| formula | method | remark | predicted band gap energy by the Tauc method [eV] |
|---|---|---|---|
| amorphous In9Se45Te46 | ML-r2SCAN with HSE06's shift | a learned potential made the glass; this method failed a lab check | 0.71 |
| a-Si0.34Mg0.3Al0.18Zr0.18Ox | ML-r2SCAN with HSE06's shift | a learned potential made the glass; this method failed a lab check | 5.74 |
| a-Al0.64La0.29Nb0.07Ox | ML-r2SCAN with HSE06's shift | a learned potential made the glass; this method failed a lab check | 4.92 |
| a-Ga–In–Te (33 at.% Ga, 28 at.% In and 39 at.% Te) | ML-r2SCAN with HSE06's shift | a learned potential made the glass; this method failed a lab check | 0.50 |
| amorphous Na48Si30Al22 oxide | ML-r2SCAN with HSE06's shift | a learned potential made the glass; this method failed a lab check | 5.23 |
| amorphous Hf51B49 oxide | ML-r2SCAN with HSE06's shift | a learned potential made the glass; this method failed a lab check | 5.91 |
| a-Ge–Te–Se–S (17 at.% Ge, 10 at.% Te, 20 at.% Se and 53 at.% S) | ML-r2SCAN with HSE06's shift | a learned potential made the glass; this method failed a lab check | 1.69 |
| a-Al0.64Hf0.28Si0.08Ox | ML-r2SCAN with HSE06's shift | a learned potential made the glass; this method failed a lab check | 5.93 |
| amorphous Hf49Sc42Y9 oxide | ML-r2SCAN with HSE06's shift | a learned potential made the glass; this method failed a lab check | 5.44 |
| a-Sn–As–Te–S (21 at.% Sn, 4 at.% As, 10 at.% Te and 65 at.% S) | ML-r2SCAN with HSE06's shift | a learned potential made the glass; this method failed a lab check | 1.30 |
| amorphous Si70Ti20Mo10 oxide | ML-r2SCAN with HSE06's shift | a learned potential made the glass; this method failed a lab check | 4.65 |
| amorphous Al37B23Ge21Si19 oxide | ML-r2SCAN with HSE06's shift | a learned potential made the glass; this method failed a lab check | 5.37 |